Neural-network predictions.

When ordered PbHf0.5Ti0.5S3 (space group No. 160) is calculated with ML-HSE06 hybrid DFT, the birefringence Δn is 0.332. When TaO2(OH) (space group No. 1) is calculated with ML-HSE06 hybrid DFT, the birefringence Δn is 0.142. We ran ML-HSE06, of the electrons alone, at long wavelengths on MgPd(AsO4)2 (space group C2/m) and found that its birefringence Δn is 0.283. We ran ML-r2SCAN meta-GGA on Na2Sc2Si9O22 (space group No. 8) and found that its birefringence Δn is 0.017. We ran ML-r2SCAN meta-GGA on SrPdTeO6 (space group No. 149) and found that its birefringence Δn is 0.509. We ran ML-r2SCAN and r2SCAN+rVV10 on Na2MnGeSe4 (space group I-4) and found that its birefringence Δn is 0.079. When Ca12Sc3FeRh4S24 (space group No. 2) is calculated with ML-r2SCAN+U and HSE06, the birefringence Δn is 0.196. When FrBa2GeO4F (space group No. 140) is calculated with ML-r2SCAN, of the electrons alone, at long wavelengths, the birefringence Δn is 0.025. When indium trichloride (space group No. 12) is calculated with ML-HSE06 hybrid DFT, the birefringence Δn is 0.099. When Sc4Sn4B2S15O6 (space group No. 227) is calculated with ML-r2SCAN meta-GGA, the birefringence Δn is 0.017. When ordered Gd3Al0.25In0.75O6 (space group No. 36) is calculated with ML-HSE06 hybrid DFT, the birefringence Δn is 0.020. We ran ML-r2SCAN+U and HSE06 on Co2Zr2O7 (space group P3221) and found that its birefringence Δn is 0.046.